Estimates for ideal, clean interfaces

Pt (001) on a NiSi (011) substrate was studied in ML-r2SCAN+rVV10 (remark: this method has passed no lab check, and failed one on pairs that react), where its interface separation energy equals 4.41 J/m². a Cmcm HfGe₂ (021)/P4/nmm ZrS (001) junction was studied in ML-r2SCAN+rVV10, where its work of separation per unit area equals 0.75 J/m². a Fm3̄m YH₂ (110)/Pnma Sr₃GeO (100) junction was studied in ML-r2SCAN+rVV10 (remark: this method failed a lab check: work of separation), where its work of separation per unit area equals 1.11 J/m². an Im3̄m Mo (100)/P4₂/mnm MoO₂ (001) junction was studied in ML-r2SCAN+rVV10, where its work of separation per unit area equals 3.48 J/m². a Fd3̄m Y₂Ti₂O₇ (100)/R3̄m BaNiF₆ (101̄0) junction was studied in ML-r2SCAN+rVV10, where its work of separation per unit area equals 0.98 J/m². Within ML-r2SCAN+rVV10, I4/mmm MoSi2(110) on Fm-3m CdO(100) (remark: this method failed a lab check: work of separation) is found to have a work of separation per unit area of 1.59 J/m². an I4/mmm Pt₂Si (101)/P6₃/mmc Tm (0001) junction was studied in ML-r2SCAN+rVV10, where its work of separation per unit area equals 4.12 J/m². Within ML-r2SCAN+rVV10, a Pm3̄m YPt₃ (110)/Pnma SrZnO₂ (001) junction (remark: this method failed a lab check: work of separation) is found to have a work of separation per unit area of 2.19 J/m². Within ML-r2SCAN+rVV10, P213 PtAl(100) on P42/mnm IrO2(110) is found to have a work of separation per unit area of 2.4 J/m². Within ML-r2SCAN+rVV10, a Fm3̄m Au (111)/P6₃/mmc AgCoO₂ (0001) junction (remark: this method failed a lab check: work of separation) is found to have a work of separation per unit area of 2.22 J/m². Within ML-r2SCAN+rVV10, CuZn (110) on a TiSi (001) substrate (remark: this method has passed no lab check, and failed one on pairs that react) is found to have an interface separation energy of 2.74 J/m². Within ML-r2SCAN+rVV10, a Pm3̄m MgAg (111)/P4/mbm YB₄ (100) junction is found to have a work of separation per unit area of 2.24 J/m². Within ML-r2SCAN+rVV10, a Pnma SrCO₃ (101)/Pna2₁ MgSiN₂ (010) junction is found to have a work of separation per unit area of 1.14 J/m². Within ML-r2SCAN+rVV10, a P4₂/mnm RuO₂ (100)/P2₁/c MoO₂ (101̄) junction is found to have a work of separation per unit area of 1.95 J/m². Within ML-r2SCAN+rVV10, a Fm3̄m YSb (100)/Pm3̄m CsBr (110) junction (remark: this method failed a lab check: work of separation) is found to have a work of separation per unit area of 0.28 J/m². Within ML-r2SCAN+rVV10, a Cmcm SrSn (010)/R3̄m Ca₂AsI (101̄1) junction (remark: this method failed a lab check: work of separation) is found to have a work of separation per unit area of 0.44 J/m².